Formula & Space group & Theory & m$_h$* [m₀] \\
\hline
Ca(NH$_3$)(H$_5$GeN)$_2$ & P2$_1$/c & ML-r2SCAN+rVV10 & 2.25 \\
C$_4$H$_{10}$Cl$_2$NOP & P2$_1$/c & ML-r2SCAN+rVV10 & 12.4 \\
Cs$_2$K$_2$Nb$_2$Se$_3$S$_3$ & P$\bar{1}$ & ML-r2SCAN+rVV10 & 5.1 \\
La$_4$Ti$_3$O$_{12}$ & P$\bar{3}$ & ML-r2SCAN & 3.9 \\